Estimated by a model fitted to DFT

1. I-42m Cu2HgSiTe4(001) on Fm-3m K2S(111): ML-predicted r2SCAN+rVV10 ideal work of separation 0.47 J m⁻²
2. orthorhombic BiVO4(010) on top of MnS(100): ML-predicted r2SCAN+rVV10 ideal work of separation 0.99 J m⁻²